Machine-learning estimates, not calculations

ML-predicted HSE06 predicts that a complex of substitutional Mn on the In site and the Ca_In substitutional defect at nearest-neighbour separation in bixbyite In2O3 has a binding energy with pair and constituents neutral of 1.46 eV.
surrogate HSE06 predicts that an extra, interstitial H atom beside a Ga atom occupying a Zr site in HfZrO4 (Pc) (an ordered alloy) has a pair binding energy for a Fermi level at the host's own trapped hole's level of 0.1 eV.
ML-HSE06 gives a nearest-neighbor pair of an extra, interstitial nickel atom and an extra, interstitial carbon atom in zinc-blende ZnS a binding energy (positive if they attract) (C_i(0) + Ni_i(0) → C_i–Ni_i(0)) of 0.94 eV.
ML-estimated HSE06 gives a Ga_Zn substitution paired with a Sc_Ga substitution in crystalline InGaZnO4, with Ga and Zn ordered in rows a binding energy (Fermi level at the valence band's top) of 0.04 eV.